Estimates only: a machine-learned model predicted what each named method would give, and no value below is a calculation or measurement. Some random noise has been added.

The segregation energy (energy change on moving the dopant from inside the semiconductor to its most stable interface site) for tin on the Si sublattice at the Si (001) face beneath a layer of Lu5Si3 (relaxed from COD 7222809) (remark: an idealized interface), according to ML-predicted DFT-r2SCAN, is 0.2 eV.
In the case of one sulfur atom in place of a host Si atom located at the Si (111)/Zr2Si boundary (remark: an idealized interface), the segregation energy (minimum dopant energy over interface sites minus its energy within the semiconductor) from ML-predicted DFT-r2SCAN is -2.66 eV.
For the S_Si substitutional defect where TiOs (relaxed from COD 1537945) meets Si (111) (remark: an idealized interface), the best-site segregation energy (interface minus semiconductor interior) at the ML-predicted DFT-r2SCAN level of theory is -1.6 eV.
This section concerns a single indium atom replacing Si at the a-HfO2/Si3Ge (001) interface (remark: an idealized interface; a learned potential made the glass), whose interfacial dopant segregation energy in ML-predicted DFT-r2SCAN is -0.4 eV.
The ML-predicted DFT-r2SCAN segregation energy per atom (most stable interface position minus a position inside the semiconductor) for sulfur on a host lattice site where Ir meets SiGe (110) (remark: an idealized interface) is -2.5 eV.
Method: ML-predicted DFT-r2SCAN; property: energy of segregation (dopant at the optimal interface site minus dopant in the semiconductor); structure: one tantalum atom in an interstitial position at the Si (111) face beneath a layer of Cu (remark: an idealized interface); value: -1.42 eV.
For a system consisting of the magnesium-on-Si substitution at the plane of contact between Ir2Si and SiGe (110) (remark: an idealized interface), the ML-predicted DFT-r2SCAN dopant segregation energy is about -2.3 eV.
Modelling bismuth on the Si sublattice at the LaGe/SiGe (110) interface (remark: an idealized interface) with ML-predicted DFT-r2SCAN, one finds that the interface segregation energy is -1.58 eV.
As for tellurium substituting for Ge at the interface of Ge (001) with an overlayer of YCu2 (relaxed from COD 2310298) (remark: an idealized interface), the interface segregation energy (lowest-energy interface site minus semiconductor bulk site) with ML-predicted DFT-r2SCAN comes out at about -3.14 eV.
Note that the ML-predicted DFT-r2SCAN dopant segregation energy for an extra zirconium atom between lattice sites placed at the MoAl5-on-Ge (111) interface (remark: an idealized interface) is about -2.48 eV.
The ML-predicted DFT-r2SCAN number for the interfacial segregation energy of indium at a site normally held by Si at the plane of contact between ErBi and Si (111) (remark: an idealized interface) is -0.9 eV.
Within the ML-predicted DFT-r2SCAN approximation, the best-site segregation energy for an interface between NbGe2 and Si (110) containing an extra nickel atom between lattice sites (remark: an idealized interface) takes the value -1.4 eV.
With exchange and correlation described by ML-predicted DFT-r2SCAN, the bulk-to-interface transfer energy (dopant energy at the best interface site minus that in the semiconductor) for an interstitial hafnium atom located at the Si (110)/Cd boundary (remark: an idealized interface) is -1.9 eV.
Q: What is the ML-predicted DFT-r2SCAN interfacial segregation energy (energy at the preferred interface site, taking the semiconductor interior as zero) for tin occupying one Si site at the interface of ScB2 on Si (001) (remark: an idealized interface)? A: -0.14 eV.
Q: What is the ML-predicted DFT-r2SCAN minimum segregation energy (interface minus semiconductor interior, at the most favourable site) for the silver interstitial at the interface of Ge (110) with an overlayer of RhTe2 (remark: an idealized interface)? A: -1.42 eV.
When an extra zirconium atom between lattice sites at an interface site in the ZrIr3/Si (111) stack (remark: an idealized interface) is treated with ML-predicted DFT-r2SCAN, the dopant segregation energy (best interface site relative to the semiconductor interior, negative if the interface is preferred) is -2.8 eV.
In the case of boron on the Si sublattice at the interface of Cu3Se2 on Si (110) (remark: an idealized interface), the interface segregation energy from ML-predicted DFT-r2SCAN is -0.4 eV.
In this work, the interface segregation energy (lowest-energy interface site minus semiconductor bulk site) for the Al_Si substitutional defect at the buried interface of Pt3In-covered Si (110) (remark: an idealized interface) at the ML-predicted DFT-r2SCAN level is about -1.4 eV.
